Please note that all values here are machine-learned estimates of the indicated method's results, not actual calculations or measurements. Some random noise has been added.

The surrogate HSE06 number for the interstitial trapping energy (energy before capture minus energy after, neutral charge states throughout) of an interstitial Nb atom bound to the As3V complex in germanium is about 2.37 eV.
System: the Cu interstitial held at the vacancy-dopant cluster Al3V in diamond cubic Si (Fd-3m); functional: surrogate HSE06; incremental binding energy (separate cluster and interstitial minus the combined complex, all neutral): 1.9 eV.
Method: surrogate HSE06; property: binding energy (positive if they attract) (between neutral defects); structure: interstitial Ag next to interstitial Hf in zinc-blende SiGe (F-43m, an ordered alloy); value: 0.6 eV.
Here the pair binding energy (neutral defects, energy released on pairing) for Nb on Ge's site next to Sn on Ge's site in diamond-cubic Ge (Fd-3m) is given by surrogate HSE06 as 0.57 eV.
Using surrogate HSE06, we find that the neutral-interstitial binding energy for the N interstitial trapped by the SeV complex in germanium is about 2.9 eV.
